Si3As4 (space group No. 215) by ML-r2SCAN -> hole mass 0.40 m₀
Na5Cd4ReO10 (space group No. 146) by ML-r2SCAN -> hole mass 4.6 m₀
SrMgAsP2 (space group No. 2) by ML-r2SCAN+rVV10 -> hole mass 0.87 m₀
LaGeSbO6 (space group P312) by ML-r2SCAN -> hole mass 4.5 m₀